Estimates, from a fitted model

# ML-estimated formation enthalpy [eV/atom]; ML-estimated highest optical phonon frequency [cm⁻¹]
GaP₃N₃Cl₉ (No. 31) -0.85 1000
CuH₂ 0.13 1800
Gd3IO8 -2.73 730
RbRuS4 -0.69 510
NaMo2 0.28 320
Nd₅Tl₃ -0.47 130
InS2 -0.58 420
SrY3F11 -4.41 500